Al2SnSe [I-42d] was studied in ML-TASK, where its estimated band gap E_g equals 1.7 eV.